Estimated by a model fitted to DFT

crystal  theory  remark  work of separation [J/m²]
Fm-3m Co(111) on I4/mmm K2UO4(001)  ML-r2SCAN+rVV10  this method failed a lab check: work of separation  0.4
Cmcm ScGe(001) on P-6m2 MoC(10-10)  ML-r2SCAN+rVV10  -  3.1
TaRu(101)/Th(111)  ML-r2SCAN+rVV10  -  3.4
Zr2Si(101)/TbAs(100)  ML-r2SCAN+rVV10  -  1.9
Re(0001) in contact with SnO2-terminated BaSnO3(001) (cubic perovskite structure)  ML-r2SCAN+rVV10  this method failed a lab check: a work of adhesion's change between two substrates  2.3
C2/m Hf2Te(100) on Pm-3m PrB6(111)  ML-r2SCAN+rVV10  -  1.5
Al(100)/NiAs(10-11)  ML-r2SCAN+rVV10  -  2.5
CoPt(100)/RbI(110)  ML-r2SCAN+rVV10  this method failed a lab check: work of separation  0.7
P63/mmc Sr(0001) on P63/mmc Os(0001)  ML-r2SCAN+rVV10  -  2.6
SrMg(110)/InP(110)  ML-r2SCAN+rVV10  this method failed a lab check: work of separation  1.9
ZrSi2(021)/CaF2(110)  ML-r2SCAN+rVV10  this method failed a lab check: work of separation  0.4
CdP2(110)/hexagonal GaN(11-20)  ML-r2SCAN+rVV10  -  0.9
Zn(0001)/Zr5Te4(100)  ML-r2SCAN+rVV10  -  0.6
P6/mmm YSi2(11-20) on R-3m KDyS2(0001)  ML-r2SCAN+rVV10  this method failed a lab check: work of separation  0.4
Mo2GaC(0001)/MgCu2(100)  ML-r2SCAN+rVV10  -  3.5
HfW2(111)/Ge2As2Te5(0001)  ML-r2SCAN+rVV10  this method failed a lab check: work of separation  2.7
Sb(0001) in contact with TiO2(101) (rutile structure)  ML-r2SCAN+rVV10  this method failed a lab check: a work of adhesion's change between two substrates  0.3
Ta2B(211)/RbH(110)  ML-r2SCAN+rVV10  this method failed a lab check: work of separation  1
CoAl(110) in contact with Y2Si2O7(111) (thortveitite structure)  ML-r2SCAN+rVV10  this method failed a lab check: a work of adhesion's change between two substrates  1
I-4 Zr3Te(100) on Cmcm Sr3Sn2O7(100)  ML-r2SCAN+rVV10  this method failed a lab check: work of separation  1.8
ZrMo2(100)/MgS(100)  ML-r2SCAN+rVV10  this method failed a lab check: work of separation  1.9
TiIr3(110)/GdAlO3(001)  ML-r2SCAN+rVV10  this method failed a lab check: work of separation  3.1
Rh(111)/NbTe4(100)  ML-r2SCAN+rVV10  -  1.7
MoC(10-11)/MgGeO3(110)  ML-r2SCAN+rVV10  this method failed a lab check: work of separation  1.1